A fitted model's guesses for materials that may not exist:

When Pt(001) in contact with YF3(111) is calculated with ML-r2SCAN+rVV10 with HSE06 band edges, the electron injection barrier is 5.18 eV.
When Ti4WFe3 (P4/mmm) is calculated with ML-DFT (r2SCAN), the plasma frequency ω_p is 4.00 eV.
When amorphous La–Ti–O–N (20.3 at.% La, 19.5 at.% Ti, 42.2 at.% O and 18.1 at.% N) is calculated with an ML model of a learned potential, the density ρ is 5.30 g/cm3.
We ran ML-DFT (PBEsol) on Ta48Ge15Sb (P1) and found that its heat of formation is -0.27 eV atom⁻¹.